* Mg2TaN8 (P3121): ML-r2SCAN cohesive energy including spin-orbit coupling 4.81 eV per atom
* YCo2GaSi (P4/nmm, no. 129): ML-r2SCAN cohesive energy including spin-orbit coupling 4.72 eV per atom
* LiBe4CrTe2 (Pm, no. 6): ML-r2SCAN+rVV10 cohesive energy including spin-orbit coupling 3.31 eV per atom
* Sc6Sn2As (P-62m, no. 189): ML-r2SCAN cohesive energy including spin-orbit coupling 4.45 eV per atom